Estimated by a model fitted to DFT

P63/mmc Re(0001) on P63/mmc V2AlC(0001) | estimated r2SCAN+rVV10 | separation work 5.88 J/m^2
antiperovskite Na3OCl(100) deposited on cubic ScAuSn(110) | estimated r2SCAN+rVV10 | separation work 1.55 J/m^2
Im-3m Mo(110) on C2/m HgCdO2(11-1) | estimated r2SCAN+rVV10 (remark: this method failed a lab check: work of separation) | separation work 2.93 J/m^2
hexagonal La(0001) deposited on orthorhombic Ca3SiO(110) | estimated r2SCAN+rVV10 (remark: this method failed a lab check: work of separation) | separation work 1.37 J/m^2